Task: estimate the ML-r²SCAN with HSE06 band edges result for ZrIr3 on diamond(110) (remark: this method failed a lab check).
Answer: φBn 4.29 eV

Q: What does ML-r2SCAN give for ordered Ba0.75Ca0.25LaCdAu (space group P-1, #2)?
A: The predicted energy band gap is 0.00 eV.

Task: estimate the ML-PBEsol result for DyGaHg(10-10) surface (space group P63mc, #186).
Answer: WF 3.55 eV

Q: What does ML-r²SCAN+rVV10 give for amorphous Zn46Zr30Sc24 oxynitride with 30% N (remark: a learned potential made the glass)?
A: The elastic modulus is 121 GPa.

Q: What does ML-r²SCAN+rVV10 give for a-Si0.58Ca0.23Y0.19O0.62N0.7 (remark: a learned potential made the glass)?
A: The elastic modulus is 124 GPa.

Q: What does an ML model of the study of adsorption in HSE06+D4 (starting from r²SCAN's structures) give for Al2MnO4(100) surface (space group Fd-3m, #227)?
A: The adsorption energy of hydrogen from HSE06 with the D4 dispersion correction is 0.05 eV.

Q: What does ML-r²SCAN+U+rVV10 give for C2H18CoN2O12Mo2 (space group P-1, #2)?
A: The hole effective mass mh* is 21.3 m_0.

Q: What does ML-HSE06 give for RbLiHgS2 (space group I-4m2)?
A: The predicted energy band gap is 2.02 eV.

Task: estimate the ML-r2SCAN result for NScTi2(010) surface (space group Cmc21, #36).
Answer: E_ads(O) from r2SCAN -3.55 eV

Task: estimate the ML-r²SCAN+rVV10 result for ordered Rb0.5K0.5S(10-10) surface (space group P-62m, #189) (from the bulk band edges).
Answer: ionization energy 3.35 eV

Q: What does ML-HSE06 give for amorphous Si84Al16 oxynitride with 40% N (remark: a learned potential made the glass)?
A: The predicted Eg (with band tails) is 4.67 eV.

Q: What does ML-r²SCAN+rVV10 give for AsSSn2 (space group P63mc, #186)?
A: The E_form is -0.20 eV per atom.

Q: What does ML-r²SCAN+rVV10 with HSE06 band edges give for the Cu(111)/rhombohedral GeTe(11-20) interface (remark: this method failed a lab check)?
A: The φBn is 0.52 eV.

Task: estimate the ML model of the bands' velocities (r²SCAN, with PBEsol's spin-orbit correction) result for Nb5CuBi3 (space group P63/mcm).
Answer: unscreened plasma frequency ωp from the r²SCAN functional 2.60 eV

Q: What does ML-r2SCAN give for V(Ir)^0 in B4IrY (space group I4/mmm, #139) (Ir-rich)?
A: The E_f is 3.16 eV.

Task: estimate the ML-r²SCAN with hybrid band edges result for an a-PrO1.09N0.27/single-layer WSe2 gate stack (remark: a learned potential made the glass; this method failed a lab check; 4f levels left out).
Answer: conduction band offset ΔEc (positive if lower in the semiconductor) 2.16 eV

Task: estimate the ML-r2SCAN result for PtTa6V (space group P3, #143).
Answer: bulk modulus B0 218 GPa

Task: estimate the ML-r²SCAN+rVV10 result for Ba4S5Sn (space group I4, #79).
Answer: effective mass of electrons 0.49 m_0

Q: What does ML-r²SCAN+rVV10, averaged at 300 K give for BiInO3 (space group P63cm)?
A: The mean hole effective mass mh* is 2.76 m_0.

Q: What does ML-r²SCAN+rVV10 with HSE06 band edges give for Fm-3m SrSe(100) on F-43m SiC(100)?
A: The valence band offset ΔEv (positive if lower in the substrate) is -0.80 eV.

Task: estimate the ML model of a dielectric-dependent hybrid with spin–orbit coupling result for β-Ga2O3/β-(Al0.75Ga0.25)2O3, (−201) orientation, at the in-plane lattice constant of β-AlIn0.25Ga0.75O3 (remark: this method failed a lab check).
Answer: valence band offset ΔEv (positive if lower in the second layer) 0.37 eV

Q: What does ML-r2SCAN give for HfZn(021) surface (space group Cmcm, #63)?
A: The surface energy is 1.91 J m-2.

Q: What does ML-r²SCAN+rVV10 give for amorphous Ga49P27Si24 oxide (remark: a learned potential made the glass)?
A: The mass density is 3.33 g/cm3.

Q: What does ML-r²SCAN+rVV10 give for Ni(001) on LiCl(001) (rock salt structure) (remark: this method failed a lab check)?
A: The ideal work of separation is 0.56 J m-2.

Task: estimate the ML-HSE06 result for InLaN6W2 (space group Cc, #9).
Answer: ε∞ 6.55

Q: What does ML-r2SCAN give for amorphous SiO2/HfO2 with an oxide layer of Al, at 3.6×10¹⁴ cations/cm² (remark: a learned potential made the glass; this method failed a lab check; the HfO2 is largely crystalline)?
A: The change in threshold voltage is 0.200 V.

Task: estimate the ML-HSE06 result for Ag(Cd) in Ag2CdIn2S5 (space group C2221, #20) (remark: further charges may be stable).
Answer: (+/0) level relative to the valence band maximum 0.01 eV

Q: What does ML-r²SCAN+rVV10 give for the Ti(10-11)–single-layer HfSe2 interface?
A: The unrelaxed separation energy per unit area is 2.43 J m-2.

Task: estimate the ML-r²SCAN+rVV10 result for HoN(100) on top of AlGaAs2(001) [zincblende (100)] (remark: this method failed a lab check).
Answer: ideal work of separation 1.17 J m-2

Task: estimate the ML-r²SCAN+rVV10 result for F6NOP (space group I213, #199).
Answer: effective mass of electrons 21.0 m_0

Q: What does ML-r2SCAN give for Ca3Al on amorphous Al2O3 (remark: a learned potential made the glass)?
A: The unrelaxed interfacial separation energy per unit area is 2.76 J m-2.

Q: What does ML-r²SCAN+rVV10 with HSE06 band edges give for the Zr3GeO8(101)/Si(110) heterointerface, fit 2?
A: The valence band offset ΔEv (positive if lower in the substrate) is -3.68 eV.